Rough figures, taken from calculations and perturbed at random.

We consider Al substituting for Ti paired with Mg substituting for Ti (Al_Ti–Mg_Ti) in anatase TiO2, for which the approximate r2SCAN metastable charge-state transition level (-1/-2) referenced to the VBM is 0.6 eV.
Next is Cl substituting for Te paired with Cl substituting for Te (Cl_Te–Cl_Te) in ZnTe (remark: the host may rearrange around Cl_Te–Cl_Te(0)), where approximate r2SCAN puts the metastable charge-state transition level (+1/0) referenced to the VBM at 1.04 eV.
With the approximate r2SCAN functional, the metastable charge-state transition level (+5/+4) referenced to the VBM for N substituting for O paired with an O vacancy (N_O–V_O) in hexagonal La2O3 (remark: a level of N_O–v_O may be missing) works out to about 0.67 eV.
In the approximate r2SCAN description of In substituting for Zn paired with a Se vacancy (In_Zn–V_Se) in ZnSe, the metastable charge-state transition level (+3/+2) referenced to the VBM is 0.19 eV.
For Al on Hf's site next to Sr on Hf's site in monoclinic HfO2 (P21/c) (remark: the host may rearrange around Al_Hf–Sr_Hf(-1)), the metastable charge-state transition level (-1/-2) referenced to the VBM expected from approximate r2SCAN is 0.77 eV.
For reference, the approximate HSE06 metastable charge-state transition level (-1/-2) referenced to the VBM for O on F's site next to interstitial H in CaF2 (Fm-3m) is 5.93 eV.
Approximate r2SCAN metastable charge-state transition level (+2/+1) referenced to the VBM for Ge substituting for La paired with a H interstitial defect (Ge_La–H_i) in hexagonal La2O3 (P-3m1): 2.66 eV.
We report the approximate HSE06 metastable charge-state transition level (-2/-3) referenced to the VBM for F substituting for O paired with interstitial O (F_O–O_i) in hexagonal La2O3 (remark: the host may rearrange around F_O–O_i(-3)) as 4.82 eV.
Approximate HSE06 puts the metastable charge-state transition level (+1/0) referenced to the VBM for Ca on Hf's site next to F on O's site in monoclinic HfO2 (P21/c) (remark: the host may rearrange around Ca_Hf–F_O(+1)) at about 1.33 eV.
System: Cl substituting for O paired with Hf substituting for Al (Cl_O–Hf_Al) in α-Al2O3 (remark: Cl_O–Hf_Al(0) has rearranged away from the named sites; the host may rearrange around Cl_O–Hf_Al(0)); functional: approximate HSE06; metastable charge-state transition level (0/-1) referenced to the VBM: about 7.02 eV.
The value we adopt for the approximate HSE06 metastable charge-state transition level (+2/+1) referenced to the VBM of a N interstitial defect paired with a N interstitial defect (N_i–N_i) in 4H-SiC (remark: the host may rearrange around N_i–N_i(+2)) is about 2.32 eV.
Checked the approximate HSE06 metastable charge-state transition level (+2/+1) referenced to the VBM for Ge substituting for Y paired with N substituting for O (Ge_Y–N_O) in cubic Y2O3 (Ia-3) and got 1.60 eV.
Entry for Si substituting for Zn paired with Sn substituting for Zn (Si_Zn–Sn_Zn) in ZnO: approximate HSE06 metastable charge-state transition level (+3/+2) referenced to the VBM = about 1.53 eV.
For N substituting for O paired with a La vacancy (N_O–V_La) in rhombohedral AlLaO3 (R-3c), the metastable charge-state transition level (-2/-3) referenced to the VBM at the approximate r2SCAN level of theory is about 0.34 eV.
Checked the approximate HSE06 metastable charge-state transition level (0/-1) referenced to the VBM for Mg substituting for Ti paired with a H interstitial defect (Mg_Ti–H_i) in rutile (TiO2) (remark: sensitive to the host's soft mode) and got 0.9 eV.
The approximate r2SCAN functional places the metastable charge-state transition level (+1/0) referenced to the VBM for a tellurium divacancy (V_Te–V_Te) in CdTe at about 0.43 eV.
